Approximate values: calculated results with some random noise added.

The approximate HSE06 prediction for the transition level below conduction band (+1/0) of La_Al-Zn_Al in alpha-Al2O3 is about 7.58 eV.
Within the approximate HSE06 approximation, the transition level below conduction band (+2/+1) for C on N's site next to a vacancy of N in wurtzite AlN (P63mc) takes the value 4.11 eV.
Our approximate HSE06 estimate of the transition level below conduction band (0/-1) for C_Ga-Li_Ga in wurtzite GaN (P6_3mc) is about 1.61 eV.
We consider F_O-V_O in rutile TiO2 (remark: sensitive to the host's soft mode), for which the approximate HSE06 transition level below conduction band (+1/0) is -0.12 eV.
For a system consisting of Ti on Mo's site in 2H-MoS2 (P63/mmc), the approximate HSE06 transition level below conduction band (-1/-2) is 0.4 eV.
Checked the approximate HSE06 transition level below conduction band (0/-1) for Al_Ge-Ga_Ge in tetragonal GeO2 and got about 3.7 eV.
Next is O_F-V_Ca in cubic CaF2 (Fm-3m) (remark: the host may rearrange around O_F–v_Ca(-1); O_F–v_Ca can rearrange into a lower defect), where approximate HSE06 puts the transition level below conduction band (-1/-2) at 5.68 eV.
Within the approximate HSE06 approximation, the transition level below conduction band (+1/0) for C_Si in beta-Si3N4 (P6_3/m) takes the value about 5.39 eV.
The approximate HSE06 data give the transition level below conduction band (0/-1) for Cu_Ga-Zn_Ga in zinc-blende GaAs (F-43m) as 1.1 eV.
